Crystal, Method, Remark, Static dielectric constant
amorphous In61Zn26Ge13 oxide, ML-r2SCAN, a learned potential made the glass, 14.6
amorphous Sb75Pb25 oxide, ML-r2SCAN, a learned potential made the glass, 16.7
amorphous Ti50Ta35B15 oxide, ML-r2SCAN, a learned potential made the glass, 20.4
amorphous W29Si14Se57, ML-r2SCAN, a learned potential made the glass, 11.1
a-Ta0.49Bi0.36Hf0.15Ox, ML-r2SCAN, a learned potential made the glass, 23.1
amorphous Pb50La41Hf9 oxide, ML-r2SCAN, a learned potential made the glass, 21.4
amorphous titanium silicon oxide (Si/(Ti+Si) = 0.21), ML-r2SCAN, a learned potential made the glass, 19.8
amorphous Nb45Ti29W15Si11 oxide, ML-r2SCAN, a learned potential made the glass, 18.3
amorphous La37Zr36Sn22Si5 oxide, ML-r2SCAN, a learned potential made the glass, 20.6
a-Si0.45Al0.3Ti0.25Ox, ML-r2SCAN, a learned potential made the glass, 7.38
"a-Ge–Sb–S (45 at.% Ge, 3 at.% Sb and 52 at.% S)", ML-r2SCAN, a learned potential made the glass, 16.3
a-InTeZnOx (In:Te:Zn = 84:9:7), ML-r2SCAN, a learned potential made the glass, 16.4